a-HfNbOx (Hf:Nb = 83:17) by ML-r²SCAN with HSE06's shift (remark: a learned potential made the glass; this method failed a lab check) -> estimated Tauc gap 4.41 eV
amorphous Ti45Ge34Zr21 oxide by ML-r²SCAN with HSE06's shift (remark: a learned potential made the glass; this method failed a lab check) -> estimated Tauc gap 4.35 eV